rhombohedral KYSe₂ (potassium yttrium selenide) (space group R-3m, no. 166) by ML-HSE06 -> high-frequency dielectric constant 4.8
cubic SrLaAgGe (strontium lanthanum silver germanide) (space group F-43m, no. 216), diffusion of interstitial Sr, path: the easiest by ML-r²SCAN on a learned potential's paths -> Em 0.3 eV
rhombohedral Sb₂SSe₂ (space group R-3m, no. 166), (01-18)-oriented surface, from the bulk band edges by ML-HSE06 -> ionization potential (IP) 4.9 eV
non-crystalline Ge₀.₃₂Sb₀.₃₆Te₀.₂₁S₀.₁₁ by ML-r²SCAN+rVV10 (remark: a learned potential made the glass) -> volumetric mass density 5.5 g/cm3
non-crystalline Ti₀.₅₄Ca₀.₃₃Te₀.₁₃O₁.₆₇ by ML-r²SCAN (remark: a learned potential made the glass) -> dielectric constant κ (static) 21
CdSnO3 (space group Pnma), interstitial O, in the growth that favours it most by ML-r²SCAN with HSE06 band edges (remark: further charges may be stable) -> defect formation energy E^f for a mid-gap Fermi level 3.1 eV
In0.1875Ga0.8125As0.5625P0.4375/Al0.875Ga0.125As0.8125P0.1875 on GaAs(001) by ML-HSE06 + spin-orbit coupling (remark: this method failed a lab check) -> CBM of Al₀.₈₇₅Ga₀.₁₂₅As₀.₈₁₂₅P₀.₁₈₇₅ relative to In₀.₁₈₇₅Ga₀.₈₁₂₅As₀.₅₆₂₅P₀.₄₃₇₅ 0.0 eV
non-crystalline Ni₀.₃₆Nb₀.₁₁Si₀.₅₃ by ML-r²SCAN (remark: a learned potential made the glass; the modulus is about 15% above a fully relaxed glass's) -> elastic modulus 155 GPa
non-crystalline Nb₀.₄₄Ba₀.₄₃Si₀.₀₉La₀.₀₄O₁.₇₇ by ML-r²SCAN with HSE06's shift (remark: a learned potential made the glass; this method failed a lab check) -> estimated Tauc gap 4.8 eV
Fe9Ge12Se2O (space group I-4m2) by ML-r²SCAN -> estimated VBM–CBM gap 0.0 eV
K4CoCu2MoF15 (space group P4/mmm) by ML-r²SCAN+U and HSE06 -> total (electronic + ionic) dielectric constant 9
La(NO3)3 (space group P42/nmc) by ML-r²SCAN -> hole effective mass mh* 12 m_0
Mg2Ti3O8 (space group P63mc), Al on Ti's site by ML-r²SCAN with HSE06 band edges (remark: further charges may be stable) -> (0/-1) acceptor level above the valence band 1.3 eV
monoclinic Mg-Au-Sn compound MgAu₃Sn (space group C2/m, no. 12) by ML-r²SCAN -> heat of formation -0.2 eV per atom
orthorhombic CaHfN₂ (calcium hafnium nitride) (space group Pna2₁, no. 33) by ML-r²SCAN -> G-modulus 41 GPa
Pd₅B₂–ZnTe (001) interface by ML-r²SCAN -> interfacial energy 0.7 J m⁻²